Q: What does ML-r2SCAN with HSE06 band edges give for CaSi on AlGaN2(10-10) (remark: this method failed a lab check)?
A: The n-type Schottky barrier is 1.55 eV.

Task: estimate the ML-r2SCAN+rVV10 with HSE06 band edges result for P on S's site in GaS in P63/mmc (in the growth that favours it most) (remark: further charges may be stable).
Answer: formation energy (EF = Eg/2) 0.86 eV

Q: What does ML-r2SCAN+rVV10 give for monoclinic Li2PdCl4 in C2/m, monoclinic?
A: The estimated energy gap is 1.39 eV.

Q: What does ML-r2SCAN+rVV10 give for rhombohedral Tl4IBr3F8 in R3, rhombohedral?
A: The estimated energy gap is 1.78 eV.